Approximate values from a learned model for materials that may not exist (not first-principles results).

When Cu alloyed with Bi (T = 750 K) is calculated with ML-r2SCAN meta-GGA, the segregation free energy at grain boundaries (ΔF_seg) is -1.02 eV. We ran ML-r2SCAN meta-GGA on Ta alloyed with In (T = 600 K) and found that its segregation free energy at grain boundaries (ΔF_seg) is -0.36 eV.